Q: What does ML-DFT-r2SCAN give for Mn2CdSiTe4 in Cm?
A: The ε_∞ (r2SCAN) is 8.

Task: estimate the ML-r2SCAN+U and HSE06 result for potassium ferrite in P1.
Answer: electronic contribution to the dielectric constant 3.2